| Compound | Space group | Case | Theory | Remark | Result |
|---|---|---|---|---|---|
| Rh(111) on Ti-ended Ti2AlN(0001) (211 MAX structure) | - | - | ML-r2SCAN+rVV10 | this method failed a lab check | work of separation W_sep 6.41 J/m² |
| a-SiO2 with an OsRu metal gate | - | - | ML-r²SCAN | a learned potential made the glass | unrelaxed work of adhesion 0.88 J/m² |
| ZrMo2(100) grown on La2Si2O7(011) | - | - | ML-r2SCAN+rVV10 | this method failed a lab check | work of separation W_sep 1.68 J/m² |
| 2L-AuBr | - | - | ML-r2SCAN+rVV10 | this method failed a lab check | ideal work of separation 0.255 J/m² |
| hexagonal CaZn3Al2 | P63/mmc | - | ML-r²SCAN | - | plasma energy 5.43 eV |
| rhombohedral KTi4Re5N3O19 | R-3m | - | ML-r²SCAN | - | estimated band gap Eg 0.00 eV |
| monoclinic InAl2As3 | Cc | Nb substitutional on In (NbIn) | ML-r2SCAN+rVV10 with HSE06 band edges | further charges may be stable | (0/−) defect level above the top of the valence band 1.70 eV |
| RaUTaO6 | P-31c | - | ML-r2SCAN+U | - | E_f -3.40 eV/atom |
| amorphous Ta–Ni–B alloy (39 at.% Ta, 28 at.% Ni and 33 at.% B) | - | - | ML-r²SCAN | a learned potential made the glass; the modulus is about 15% above a fully relaxed glass's | Young's modulus E 218 GPa |
| P63/mmc WSe2(0001) on Pna21 BeSiN2(010) | - | - | ML-r2SCAN+rVV10 | this method failed a lab check | work of separation W_sep 0.38 J/m² |
| SrZnS2 | Pmn21 | - | ML-r²SCAN | - | electron band mass 0.32 m_0 |
| amorphous Zr51W30P19 oxide | - | - | ML-r²SCAN | a learned potential made the glass | low-frequency dielectric constant 12.6 |
| single-layer PbI2 contacted by Mo(110) | - | - | ML-r2SCAN+rVV10 with HSE06 band edges | this method failed a lab check | electron injection barrier 1.05 eV |
| Nb2RuB2 | P4/mbm | (310) surface | ML-r²SCAN | - | work function φ 4.29 eV |
| a-Ge–As–Se (53 at.% Ge, 17 at.% As and 30 at.% Se) | - | - | an ML model of a learned potential | - | density ρ 4.75 g/cc |
| monoclinic potassium fluorohafnate | C2/c | - | ML-r²SCAN | - | static εr 7.9 |
| tetragonal MgZnSi2P4 | I-4 | - | ML-r2SCANh | - | static εr 10.3 |
| Fm-3m MgS(100) on P63/mmc Na3P(0001) | - | - | ML-r2SCAN+rVV10 | this method failed a lab check | work of separation W_sep 0.35 J/m² |
| K2ScPuO6 | Fm-3m | (331) surface, from the bulk band edges | ML-r²SCAN | - | ionisation energy 6.10 eV |
| orthorhombic NaHgAsO4 | Cmcm | (100) face, from the bulk band edges | ML-HSE | - | ionisation energy 7.69 eV |
| hexagonal NaAmO2(CO3) | P63/mmc | - | ML-HSE | - | clamped-ion dielectric permittivity ε(∞) 2.91 |
| InP with an a-Sc0.6Zr0.4O1.7 overlayer | - | - | ML-r2SCAN with hybrid band edges | a learned potential made the glass; this method failed a lab check | conduction band offset (Sc0.6Zr0.4O1.7 relative to InP) 2.39 eV |
| TlPbSbBr6 | P4122 | - | ML-r2SCAN+rVV10 | - | electron band mass 0.78 m_0 |
| a-HfO2 with a largely disordered HfV metal gate | - | - | ML-r²SCAN | a learned potential made the glass | unrelaxed work of adhesion 4.19 J/m² |